Surrogate-model predictions for possibly hypothetical materials (not first-principles results)

Gd$_3$HfHgI$_3$O$_{15}$ (P2$_1$) was studied in ML-r2SCAN, with HSE06's ε∞, where its total (electronic + ionic) dielectric constant equals 15.4.

Within ML-r2SCAN+rVV10, silver sulfide (Ag$_4$S$_3$) (Pnnm) (temperature: 300) is found to have a r2SCAN-BTE orientationally averaged lattice thermal conductivity at room temperature in the isotopically pure limit of 0.50 W m-1 K-1.